Estimates from a network trained on simulations (not simulated directly)

Within ML-r2SCAN shifted to the HSE06 gap, AgBiF4 (P21/c) is found to have a direct absorption edge (α = 10 μm⁻¹) of 5.4 eV.

Bi2CaTiO6 (R3) was studied in ML-r2SCAN shifted to the HSE06 gap, where its direct absorption edge (α = 10 μm⁻¹) equals 4.3 eV.

Within ML-r2SCAN shifted to the HSE06 gap, perovskite lanthanum lutetium oxide is found to have a direct absorption edge (α = 10 μm⁻¹) of 6.7 eV.

Within ML-r2SCAN shifted to the HSE06 gap, CaCuScTeS2 (Cmcm) is found to have a direct absorption edge (α = 10 μm⁻¹) of 2.6 eV.

Within ML-r2SCAN+rVV10 shifted to the HSE06 gap, RbSrAuSe2 (Cmme) is found to have a direct absorption edge (α = 10 μm⁻¹) of 3.7 eV.

K2MgTe2 (Ibam) was studied in ML-r2SCAN+rVV10 shifted to the HSE06 gap, where its direct absorption edge (α = 10 μm⁻¹) equals 4.0 eV.

Within ML-r2SCAN shifted to the HSE06 gap, ZnTiTa2O8 (P2) is found to have a direct absorption edge (α = 10 μm⁻¹) of 4.9 eV.

Within ML-r2SCAN shifted to the HSE06 gap + spin-orbit coupling, BiTl2GaS6 (P21/m) is found to have a direct absorption edge (α = 10 μm⁻¹) of 2.3 eV.

Li5Ni3O6 (P1) was studied in ML-r2SCAN shifted to the HSE06 gap, where its direct absorption edge (α = 10 μm⁻¹) equals 2.2 eV.

C15H13Cl4N3Cd (P-1) was studied in ML-r2SCAN+rVV10 shifted to the HSE06 gap, where its direct absorption edge (α = 10 μm⁻¹) equals 4.1 eV.

Within ML-r2SCAN shifted to the HSE06 gap, ZnV2O6 (zinc metavanadate) (P-3m1) is found to have a direct absorption edge (α = 10 μm⁻¹) of 3.6 eV.

Within ML-r2SCAN+rVV10 shifted to the HSE06 gap, FrCsK2Mg4Sb4 (P4mm) is found to have a direct absorption edge (α = 10 μm⁻¹) of 2.6 eV.

K2SrTi2Si4Ge2O16 (P-3m1) was studied in ML-r2SCAN shifted to the HSE06 gap, where its direct absorption edge (α = 10 μm⁻¹) equals 3.8 eV.

HgCdGeS4 (I-4) was studied in ML-r2SCAN+rVV10 shifted to the HSE06 gap, where its direct absorption edge (α = 10 μm⁻¹) equals 3.3 eV.

Within ML-r2SCAN shifted to the HSE06 gap, Ba2SrSc2Si2O10 (P4mm) is found to have a direct absorption edge (α = 10 μm⁻¹) of 6.6 eV.

Within ML-r2SCAN shifted to the HSE06 gap, Ca3Mn2Cu2As4 (P-3m1) is found to have a direct absorption edge (α = 10 μm⁻¹) of 2.3 eV.